compound & symmetry & case & theory & remark & result \\
\hline
Ta(110) on BaO(001) (rock salt structure) & - & - & ML-r²SCAN+rVV10 with HSE06 band edges & - & n-type barrier height -0.15 eV \\
copper scandium oxide (CuScO$_2$) & P6$_3$/mmc & Mg$_{Cu}$ defect & ML-HSE & further charges may be stable & acceptor level (0/−) above E$_v$ 2.82 eV \\